Neural-network predictions (not simulated directly).

With ML-r²SCAN, we obtain for Al3Cu4Fe4Ni3 (space group Fm-3m) a visible light transmittance of a 10 nm film of 26.7 %.

Calculations on CuRh5Al4 (space group Immm) with ML-r²SCAN yield a −ε_1/ε_2 at 633 nm of 0.05.

Calculations on Ca2GaMg5 (space group Cmcm) with ML-r²SCAN yield a reflectivity at 650 nm of 74.8 %.

With ML-r²SCAN, we obtain for Co5Fe9Si4Y3 (space group P-3m1) an A_U of 0.44.

With ML-r²SCAN, we obtain for AgAu2Hg2La4Rh (space group P1) a reflectivity at 450 nm of 46.8 %.

Calculations on Ni3Pd5 (space group P4/mmm) with ML-r²SCAN yield a DOS at E_F with SOC of 1.04 per eV per atom.

Calculations on CuGe2Rh4Sc (space group P4/mmm) with ML-r²SCAN yield an ε″ (interband, 5 eV) of 9.5.

Calculations on B2CaO6Te (space group P-31c) with ML-r2SCAN+U yield an effective mass of holes in the c direction of 3.9 m0.